Estimated by a model fitted to DFT

According to ML-HSE06, a defect pair of a Ge atom occupying a C lattice site and a B atom occupying a Si lattice site in 4H-silicon carbide (P6_3mc, no. 186) has a binding energy E_b (p-type limit, E_F = E_v, > 0 is attractive) of 2.02 eV.